Estimates for ideal, clean interfaces

Q: What does ML-estimated r²SCAN+rVV10 give for Sr(111) on CaCO3(10−14) (calcite structure) (remark: this method failed a lab check: a work of adhesion's change between two substrates)?
A: The work of separation is 0.61 J/m².

Q: What does ML-estimated r²SCAN+rVV10 give for face-centered cubic Ni(111)/orthorhombic Ni₃B(001)?
A: The work of separation is 4.69 J/m².

Task: estimate the ML-estimated r²SCAN+rVV10 result for orthorhombic VB(010)/rhombohedral SrNiF₆(101̄0) (remark: this method failed a lab check: work of separation).
Answer: work of separation 3.22 J/m²

Q: What does ML-estimated r²SCAN+rVV10 give for Pnma Pd3B(001) on P63/mcm Ti5Si3(10-11)?
A: The work of separation is 3.67 J/m².

Task: estimate the ML-estimated r²SCAN+rVV10 result for orthorhombic CaAg(001)/cubic Ge(110) (remark: this method failed a lab check: work of separation).
Answer: work of separation 1.98 J/m²

Q: What does ML-estimated r²SCAN+rVV10 give for α-W(110)/tetragonal TiGa₃(101)?
A: The work of separation is 3.94 J/m².

Q: What does ML-estimated r²SCAN+rVV10 give for rhombohedral Ba₂PCl(0001)/rhombohedral InSe(0001)?
A: The work of separation is 0.17 J/m².

Q: What does ML-estimated r²SCAN+rVV10 give for P6/mmm NbAu2(11-20) on Pmc21 ScAlN2(110) [wurtzite (10-10)] (remark: this method failed a lab check: work of separation)?
A: The work of separation is 2.4 J/m².

Task: estimate the ML-estimated r²SCAN+rVV10 result for C2/m CoGe(001) on Fm-3m HfC(100).
Answer: work of separation 2.84 J/m²

Task: estimate the ML-estimated r²SCAN+rVV10 result for hexagonal AlB₂(101̄1)/face-centered cubic Pt(100).
Answer: work of separation 4.57 J/m²

Q: What does ML-estimated r²SCAN+rVV10 give for hexagonal YSi₂(101̄0)/hexagonal Hf₅Al₃N(101̄0)?
A: The work of separation is 2.64 J/m².

Q: What does ML-estimated r²SCAN+rVV10 give for Cu₃Au(111) in contact with Ta-terminated Ta₂B(001) (CuAl2 structure) (remark: this method has passed no lab check, and failed one on pairs that react)?
A: The work of separation is 3.99 J/m².

Q: What does ML-estimated r²SCAN+rVV10 give for Fd-3m ZrMo2(110) on Im-3m Na(100)?
A: The work of separation is 1.31 J/m².

Q: What does ML-estimated r²SCAN+rVV10 give for monoclinic ZrTe₃(101̄)/cubic ScPd₃(110)?
A: The work of separation is 2.14 J/m².

Q: What does ML-estimated r²SCAN+rVV10 give for C2/m Pt3Si(110) on Pmmn RuB2(001)?
A: The work of separation is 4.85 J/m².

Task: estimate the ML-estimated r²SCAN+rVV10 result for R-3m Pt3Te4(0001) on Fd-3m ZnAl2S4(111) (remark: this method failed a lab check: work of separation).
Answer: work of separation 0.72 J/m²

Q: What does ML-estimated r²SCAN+rVV10 give for monoclinic TaTe₂(201̄)/tetragonal TiSb₂(112)?
A: The work of separation is 0.63 J/m².

Task: estimate the ML-estimated r²SCAN+rVV10 result for face-centered cubic Au(110)/tetragonal TaRu(110).
Answer: work of separation 3.48 J/m²

Task: estimate the ML-estimated r²SCAN+rVV10 result for orthorhombic V₂C(110)/cubic LuRh₂(110).
Answer: work of separation 5.28 J/m²

Q: What does ML-estimated r²SCAN+rVV10 give for tetragonal Cu₂WS₄(001)/cubic FeS₂(100)?
A: The work of separation is 0.74 J/m².

Q: What does ML-estimated r²SCAN+rVV10 give for α-Al(100)/tetragonal ZnCN₂(100) (remark: this method failed a lab check: work of separation)?
A: The work of separation is 0.52 J/m².

Task: estimate the ML-estimated r²SCAN+rVV10 result for D019 Ti₃Al(101̄0)/rhombohedral La₄Ti₃O₁₂(011̄2) (remark: this method failed a lab check: work of separation).
Answer: work of separation 2.18 J/m²

Q: What does ML-estimated r²SCAN+rVV10 give for tetragonal Nb₄O₅(201)/trigonal ZrSe₂(0001) (remark: this method failed a lab check: work of separation)?
A: The work of separation is 0.75 J/m².

Q: What does ML-estimated r²SCAN+rVV10 give for Fm-3m NdTe(100) on Fm-3m Pt(100)?
A: The work of separation is 3.1 J/m².